Formula, Symmetry, Case, Functional, Result
ScGa2B9Pt3, P2/m, -, ML-DFT-r2SCAN, predicted band gap 0.00 eV
Y8CrMo3O24, C2/m, for T = 300 K, ML-DFT-r2SCAN, monoisotopic lattice thermal conductivity 1.84 W/m·K